formula  space group  system  theory  remark  result
non-crystalline Hf0.77Al0.16Ca0.07O1.85  -  -  ML-r2SCAN+rVV10  a learned potential made the glass  elastic modulus 145 GPa
non-crystalline Ge0.63Zr0.3Sr0.07O1.93  -  -  ML-r2SCAN+rVV10  a learned potential made the glass  energy of formation ΔEf -2.4 eV atom⁻¹
Ra2Zn3Ge5N10  Pna21  Ge on N's site  ML-DFT-HSE06  further charges may be stable  transition level ε(0/-) measured from the VBM 1.9 eV
Sr3Ca3Se4S2(10-12) surface  P31c, trigonal  from the bulk band edges  ML-DFT-r2SCAN  -  ionization energy 4.8 eV
MnRe2Ga3Si3(001) surface  Pmmn, orthorhombic  -  ML-RPBE  -  oxygen adsorption energy calculated with the RPBE functional -0.1 eV
ZnCdTe2  Cmmm  (100) surface  ML-r2SCAN+rVV10  -  surface energy 0.3 J/m^2
non-crystalline As0.48Se0.32Sb0.2  -  -  ML-r2SCAN+rVV10  a learned potential made the glass  ρ 5.0 g/cm^3
Mo3Te4(11-20)/Sb2Te2Se(0001) interface  -  -  ML-r2SCAN+rVV10 with HSE06 band edges  this method failed a lab check  n-type SBH 0.2 eV
non-crystalline Sb0.51Te0.45S0.04  -  -  ML-DFT-HSE06  a learned potential made the glass  estimated electronic gap not counting tail states 1.2 eV
Mn5Si4O14  Pnn2, orthorhombic  -  ML-r2SCAN+U and HSE06  -  ε∞ 3.3
FeZr2O2(PO4)2  P3, trigonal  -  ML-DFT-HSE06  -  ε∞ 3.1
WB/β-Ga2O3(100) stack  -  -  ML-r2SCAN with HSE06 band edges  this method failed a lab check  n-type SBH 0.4 eV
K4Sn  I4/m, tetragonal  -  ML-DFT-r2SCAN  -  formation energy -0.2 eV atom⁻¹
C2/m As2Te3(100) on Pm-3m Fe4N(100)  -  -  ML-r2SCAN+rVV10  this method failed a lab check  work of separation W_sep 2.3 J/m^2
ZrN(100) contact to 1L GaS  -  -  ML-r2SCAN+rVV10 with HSE06 band edges  this method failed a lab check  n-type SBH 0.4 eV
SmThGe2(111) surface  Cmcm, orthorhombic  -  ML-DFT-r2SCAN  -  work function Φ 3.5 eV
Sr2(NO3)(ONa)3  P-62m  interstitial Sr  ML-DFT-HSE06  further charges may be stable  transition level ε(+/0) measured from the VBM 2.8 eV
GeS(001)/Sb2Se3(100) heterojunction  -  -  ML-r2SCAN+rVV10 with HSE06 band edges  -  valence band offset (film relative to the substrate) 0.5 eV
CuAl on H-terminated diamond(001)  -  -  ML-r2SCAN with HSE06 band edges  this method failed a lab check  n-type SBH 4.9 eV
TiN(100)/GaP(111)A interface, coincidence cell 2  -  -  ML-r2SCAN+rVV10 with HSE06 band edges  this method failed a lab check  n-type SBH 1.2 eV
Hf3BiC  Imma, orthorhombic  -  ML-DFT-r2SCAN  -  estimated energy band gap 0.0 eV
Li4CaBi2  R-3m, rhombohedral  for T = 300 K  ML-DFT-r2SCAN  -  isotopically pure lattice thermal conductivity 2.9 W m-1 K-1
non-crystalline Zn0.45Ge0.26W0.15In0.14O1.63  -  -  ML-DFT-r2SCAN  a learned potential made the glass  low-frequency dielectric constant 12
Sb(0001) coating on Mg-ended KMgF3(001)  -  -  ML-r2SCAN+rVV10 with HSE06 band edges  -  n-type SBH 5.3 eV